Properties predicted by machine learning for known or invented materials:

We ran ML-r²SCAN on Nd4O3N4 [Pmm2] and found that its electron effective mass is 1.16 m_e.
When Se3Cu2Al2As4 [P-3m1] is calculated with ML-r²SCAN, the electron effective mass is 0.28 m_e.
We ran ML-r²SCAN on ZrSO₄ [Ima2] and found that its electron effective mass is 1.66 m_e.
When Sr₂CrTaO₆ [I4/m] is calculated with ML-r2SCAN+U, the electron effective mass is 0.68 m_e.
When Sc₂Zr₂₄O₅₁ [Pmm2] is calculated with ML-r²SCAN, the electron effective mass is 1.50 m_e.
We ran ML-r2SCAN+rVV10 on Ca₂Mg₃Cd₃Ga₂Cl₁₆ [C2/m] and found that its electron effective mass is 0.95 m_e.
We ran ML-r²SCAN on PuInO₅ [C2/c] and found that its electron effective mass is 4.5 m_e.
We ran ML-r2SCAN+rVV10 on glycine silver nitrate [P2₁] and found that its electron effective mass is 4.0 m_e.
When AgLuCl4 [C2/m] is calculated with ML-r2SCAN+rVV10, the electron effective mass is 0.81 m_e.
We ran ML-r²SCAN on CoNiB₂AsS₅ [P1] and found that its electron effective mass is 1.58 m_e.
We ran ML-r²SCAN on K₂TiSi₃O₉ [R3] and found that its electron effective mass is 22.1 m_e.
We ran ML-r2SCAN+rVV10 on TcHICl₆ [P2/c] and found that its electron effective mass is 15.5 m_e.
We ran ML-r2SCAN+rVV10 on In₂GdNpSe₄ [P2/m] and found that its electron effective mass is 2.9 m_e.
We ran ML-r2SCAN+rVV10 on UTl₄SbS₆ [Pm] and found that its electron effective mass is 4.5 m_e.
We ran ML-r2SCAN+U on Ce₂Ge₃O₉ [P1̄] and found that its electron effective mass is 0.51 m_e.
When LiMnP2H6 [P21/c] is calculated with ML-r²SCAN, the electron effective mass is 1.48 m_e.